Values estimated by a neural network for possibly hypothetical materials (not calculations):

When MgNi4SnIn2 [R-3m] is calculated with ML-r2SCAN, the spectral reflectance R(λ) at 633 nm is 43.1 %.